# Values estimated by a neural network for materials that may not exist (not calculations)

Compound & Symmetry & Theory & Remark & κ$_L$,min [W/(m·K)] \\
\hline
SrBiVTe5 & P-1 & ML-r2SCAN meta-GGA & - & 0.25 \\
strontium magnesium oxide (SrMg$_4$O$_8$) & R$\bar{3}$m & ML-r²SCAN+U & - & 1.6 \\
Ce$_3$Mg$_{15}$SbTe$_3$Ir$_3$ & P2$_1$/m & ML-r2SCAN meta-GGA & probably metallic, and in good metals electrons carry most of the heat & 0.58 \\
Zn$_{18}$BiP$_2$Pt$_3$ & P$\bar{6}$2m & ML-r2SCAN meta-GGA & probably metallic, and in good metals electrons carry most of the heat & 0.68 \\
Sc$_3$TaCuSi$_2$Pd & I4/mmm & ML-r2SCAN meta-GGA & probably metallic, and in good metals electrons carry most of the heat & 1.0 \\
Sn-Cu compound SnCu$_2$ & I4$_1$/amd & ML-r2SCAN meta-GGA & probably metallic, and in good metals electrons carry most of the heat & 0.73 \\
La-Zn compound La$_2$Zn & I4/mmm & ML-r2SCAN meta-GGA & probably metallic, and in good metals electrons carry most of the heat & 0.41 \\
Cu-Al compound CuAl$_5$ & I4/mcm & ML-r2SCAN meta-GGA & probably metallic, and in good metals electrons carry most of the heat & 1.2 \\
Ba-Ac-Al-Pd compound Ba$_2$Ac$_2$Al$_{13}$Pd$_3$ & R3m & ML-r2SCAN meta-GGA & probably metallic, and in good metals electrons carry most of the heat & 0.77 \\
La16Ni4Ag9Ir3 & Fmmm & ML-r2SCAN meta-GGA & probably metallic, and in good metals electrons carry most of the heat & 0.38 \\
Y$_3$Mn$_2$In$_3$SeS$_9$ & P$\bar{1}$ & ML-r2SCAN meta-GGA & - & 0.63 \\
Sr-Ni-Au compound Sr$_8$NiAu$_3$ & C222 & ML-r2SCAN meta-GGA & probably metallic, and in good metals electrons carry most of the heat & 0.27 \\
magnesium zirconium tin oxide (Mg$_2$ZrSnO$_6$) & R3 & ML-r2SCAN meta-GGA & - & 1.8 \\
ScTeN$_4$ & P2$_1$/c & ML-r2SCAN meta-GGA & probably metallic, and in good metals electrons carry most of the heat & 1.2 \\
BaZrAlGe2 & I-4m2 & ML-r2SCAN meta-GGA & probably metallic, and in good metals electrons carry most of the heat & 0.61 \\
Zr$_3$Ir$_2$PdZnAl$_2$ & Amm2 & ML-r2SCAN meta-GGA & probably metallic, and in good metals electrons carry most of the heat & 0.82 \\
lanthanum yttrium thulium selenide (La$_9$Y$_3$Tm$_8$Se$_4$) & P2/m & ML-r²SCAN+rVV10 & probably metallic, and in good metals electrons carry most of the heat & 0.42 \\
gold tin telluride (AuSnTe) & P2$_1$3 & ML-r²SCAN+rVV10 & probably metallic, and in good metals electrons carry most of the heat & 0.43 \\
magnesium zinc selenide (MgZn$_7$Se$_8$) & F$\bar{4}$3m & ML-r2SCAN meta-GGA & - & 0.62 \\
Al2CrV3O12 & C2/m & ML-r²SCAN+U & - & 2.1 \\
Sr$_7$CaCr$_7$Fe$_{14}$Cu$_2$ & P31m & ML-r2SCAN meta-GGA & probably metallic, and in good metals electrons carry most of the heat & 0.59 \\
Y$_6$TaSn$_2$AsSe$_5$ & P$\bar{6}$m2 & ML-r2SCAN meta-GGA & probably metallic, and in good metals electrons carry most of the heat & 0.64 \\
Sn$_6$P$_2$Te$_3$Se & C2/m & ML-r²SCAN+rVV10 & probably metallic, and in good metals electrons carry most of the heat & 0.49 \\
sodium magnesium chloride (NaMgCl$_3$) & P6$_3$/mmc & ML-r²SCAN+rVV10 & - & 0.57 \\